Rough figures, taken from calculations and perturbed at random

sphalerite zinc telluride, zinc divacancy (VZn–VZn); approximate HSE06 hybrid DFT (remark: v_Zn–v_Zn can rearrange into a lower defect); pairing energy for Va_{Zn}′′ + Va_{Zn}′ -> (Va_{Zn}–Va_{Zn})′′′ (> 0 is attractive): -0.14 eV
2H-aluminum nitride, Be–vacancy complex (BeAl–VAl); approximate HSE06 hybrid DFT (remark: Be_Al–v_Al can rearrange into a lower defect); acceptor ionization energy (0/−1): 1.94 eV
baddeleyite-type hafnium oxide, C–C complex (CO–CO); approximate HSE06 hybrid DFT (remark: a level of C_O–C_O may be missing); pairing energy for C_{O}× + C_{O}• -> (C_{O}–C_{O})• (> 0 is attractive): 5.62 eV
wurtzite zinc oxide [No. 186], oxygen divacancy (VO–VO); approximate HSE06 hybrid DFT; pairing energy for Va_{O}× + Va_{O}× -> (Va_{O}–Va_{O})× (> 0 is attractive): 0.01 eV
ZB indium phosphide, interstitial H atom (H_{i}); approximate HSE06 hybrid DFT; (+1/−1) transition level below the conduction band: 0 eV
WSe2 [P63/mmc], Co migration by the interstitial mechanism, bulk 2H, charge 0, unpaired electrons: 1; approximate r2SCAN meta-GGA (remark: At the lowest form or the saddle a carrier is only weakly bound, and spreads over much of the supercell); ΔEm for migration in the (0 0 1) plane: 1.02 eV
4H-silicon carbide, C–H complex (C_{i}–H_{i}); approximate HSE06 hybrid DFT; pairing energy for C_{i}× + H_{i}• -> (C_{i}–H_{i})• (> 0 is attractive): 2.67 eV
hexagonal lanthanum oxide [No. 164], diffusion of interstitial H, charge state +1; approximate r2SCAN meta-GGA; ΔEm for migration in the (0 0 1) plane: 0.36 eV
wurtzite gallium nitride [No. 186], Mn–vacancy complex (MnGa–VGa); approximate HSE06 hybrid DFT; pairing energy for Mn_{Ga}• + Va_{Ga}• -> (Mn_{Ga}–Va_{Ga})•• (> 0 is attractive): 0.56 eV
α-alumina [No. 167], Ti–Zr complex (TiAl–ZrAl); approximate HSE06 hybrid DFT; (0/−1) acceptor level below the conduction band: 2.22 eV
rock salt magnesium oxide [No. 225], diffusion of interstitial Hf, charge state +4; approximate r2SCAN meta-GGA (remark: 1 of the search's elastic bands or relaxations gave no result, which could hide a lower path; r2SCAN's barrier changed by +1.18 eV from the smaller supercell to the larger, so it may not be converged in the cell's size; In r2SCAN another form that isn't compact lies up to 0.4 eV below the one that the barrier counts from); 3D migration barrier: 3.61 eV
bixbyite scandium oxide [No. 206], diffusion of interstitial Pt, charge state +2; approximate HSE06 hybrid DFT; 3D migration barrier: 1.88 eV
diamond-cubic germanium [No. 227], vacancy-mediated Si diffusion on the Ge sublattice, charge state -2, unpaired electrons: 2; approximate r2SCAN meta-GGA (remark: The lowest form has the vacancy as far from the guest as the definition allows, so they may repel, and be kept together only by the definition; At the lowest form or the saddle a carrier is only weakly bound, and spreads over much of the supercell; If the spin changes on the way, to 0 unpaired electrons, the barrier in r2SCAN could be as low as 0.39 eV; If the spin changes on the way, to 0 unpaired electrons, the barrier in HSE06 could be as low as 0.41 eV); 3D migration barrier: 0.27 eV
monoclinic zirconia [No. 14], N–H complex (N_{O}–H_{i}); approximate HSE06 hybrid DFT; pairing energy for EF at the CBM (> 0 is attractive): -0.42 eV
β-silicon nitride, C–vacancy complex (CSi–VN); approximate HSE06 hybrid DFT (remark: C_Si–v_N can rearrange into a lower defect); pairing energy for neutral pair from neutral constituents (> 0 is attractive): 3.13 eV
zinc blende gallium antimonide [No. 216], Te–H complex (Te_{Sb}–H_{i}); approximate HSE06 hybrid DFT (remark: the host may rearrange around Te_Sb–H_i(0); the host may rearrange around H_i(-1)); pairing energy for Te_{Sb}• + H_{i}′ -> (Te_{Sb}–H_{i})× (> 0 is attractive): 0.94 eV
rhombohedral yttrium oxyfluoride [No. 166], diffusion of interstitial W, charge state +6; approximate r2SCAN meta-GGA (remark: r2SCAN's barrier changed by -1.82 eV from the smaller supercell to the larger, so it may not be converged in the cell's size; In r2SCAN another form that isn't compact lies up to 0.2 eV below the one that the barrier counts from; In r2SCAN the search met a form with two or more host atoms on other elements' sites, 4.0 eV under the path's top; The r2SCAN search in 96 sites also met a path whose top is at only about 1.3 eV; The lowest form's or the saddle's largest moves, in the smaller cell and then in HSE06, add up to over 0.8 Å, so HSE06's value is less sure); ΔEm for migration in the (0 0 1) plane: 1.83 eV
hafnon (hafnium silicate), La–P complex (LaHf–PSi); approximate HSE06 hybrid DFT; pairing energy for La_{Hf}′ + P_{Si}• -> (La_{Hf}–P_{Si})× (> 0 is attractive): 0.17 eV
anatase titanium dioxide [No. 141], Mg–N complex (MgTi–NO); approximate HSE06 hybrid DFT; pairing energy for Mg_{Ti}′′ + N_{O}′ -> (Mg_{Ti}–N_{O})′′′ (> 0 is attractive): -0.14 eV
HfZrO4 [Pc], N on O's site next to W on Hf's site, an ordered alloy; approximate HSE06 hybrid DFT (remark: some electrons of N_O–W_Hf(-5) may be the host's own; N_O–W_Hf(-5) may not be converged; some electrons of W_Hf(-6) may be the host's own; W_Hf(-6) may not be converged; the host may rearrange around W_Hf(-6); a level of N_O–W_Hf may be missing); pairing energy for EF at the CBM (> 0 is attractive): -0.41 eV
α-quartz silica, Ge–vacancy complex (GeSi–VO); approximate HSE06 hybrid DFT; acceptor ionization energy (0/−1): 7.04 eV
hexagonal boron nitride [No. 194], diffusion of interstitial P, charge state -1; approximate HSE06 hybrid DFT; ΔEm for migration in the (0 0 1) plane: 0.49 eV
β-gallium oxide, C–H complex (C_{O}–H_{i}); approximate HSE06 hybrid DFT; pairing energy for neutral pair from neutral constituents (> 0 is attractive): 1.58 eV
CuAu-I ordered In0.5Ga0.5As [No. 115], C–Zn complex (CAs–ZnGa), an ordered alloy; approximate HSE06 hybrid DFT; pairing energy for C_{As}′ + Zn_{Ga}′ -> (C_{As}–Zn_{Ga})′′ (> 0 is attractive): -0.43 eV
zinc blende ZnSe [No. 216], vacancy-mediated Sn diffusion on the Zn sublattice, charge state 0; approximate HSE06 hybrid DFT; 3D migration barrier: 0.9 eV
zinc blende cadmium telluride [No. 216], diffusion of interstitial Cu, charge state +1; approximate r2SCAN meta-GGA; 3D migration barrier: 0.75 eV
cubic boron arsenide, Si–vacancy complex (SiAs–VAs); approximate HSE06 hybrid DFT (remark: Si_As–v_As(0) can rearrange into a lower defect; v_As(+1) can rearrange into a lower defect); pairing energy for Si_{As}′ + Va_{As}• -> (Si_{As}–Va_{As})× (> 0 is attractive): 0.68 eV